Estimates for ideal, clean interfaces

δ-TaNi<sub>3</sub>(100)/rhombohedral Ga<sub>2</sub>O<sub>3</sub>(10-11) junction
functional: ML-estimated r2SCAN+rVV10
remark: this method failed a lab check: work of separation
work of separation (WoS): 2.82 J m⁻²

tetragonal Pd<sub>4</sub>S(100)/3C-Ag(111) junction
functional: ML-estimated r2SCAN+rVV10
work of separation (WoS): 2.88 J m⁻²

hexagonal NiSb(0001)/rhombohedral CdCN<sub>2</sub>(01-12) junction
functional: ML-estimated r2SCAN+rVV10
remark: this method failed a lab check: work of separation
work of separation (WoS): 1.62 J m⁻²

hexagonal ZrNi<sub>3</sub>(0001)/cubic ErSb(100) junction
functional: ML-estimated r2SCAN+rVV10
work of separation (WoS): 2.25 J m⁻²

cubic HfB<sub>12</sub>(100)/orthorhombic Gd<sub>3</sub>NbO<sub>7</sub>(010) junction
functional: ML-estimated r2SCAN+rVV10
remark: this method failed a lab check: work of separation
work of separation (WoS): 1.27 J m⁻²

tetragonal Sn(100)/tetragonal MnPd(001) junction
functional: ML-estimated r2SCAN+rVV10
work of separation (WoS): 2.7 J m⁻²

Pa-3 CoS2(100) on Pm-3m LiTl(100)
functional: ML-estimated r2SCAN+rVV10
work of separation (WoS): 1.51 J m⁻²

N-terminated TaN(11−21) (ε-TaN structure) covered by Ag(001)
functional: ML-estimated r2SCAN+rVV10
remark: this method has passed no lab check, and failed one on pairs that react
interfacial cleavage energy: 1.68 J m⁻²